These calculated values have been blurred a little, so none is exact.

Evaluating the migration barrier (in all three dimensions) for interstitial Au (Au_i) diffusion in cuprite copper(I) oxide (1+ charge state) (remark: The lowest form's or the saddle's largest moves, in the smaller cell and then in HSE06, add up to over 0.8 Å, so HSE06's value is less sure) with approximate DFT-r2SCAN gives 0.50 eV.
Estimated migration barrier (in all three dimensions) for interstitial N (N_i) diffusion in zinc-blende gallium phosphide (1- charge state) (approximate DFT-HSE06): about 2.46 eV.
Modelling F migration by the interstitial mechanism in ZnSe (F-43m, zinc-blende, charge -1) with approximate DFT-r2SCAN, one finds that the migration barrier (in all three dimensions) is about 1.6 eV.
With the approximate DFT-HSE06 functional, the migration barrier (in all three dimensions) for Ga migration by the interstitial mechanism in In2O3 (Ia-3, bixbyite, charge +3) works out to about 1.02 eV.
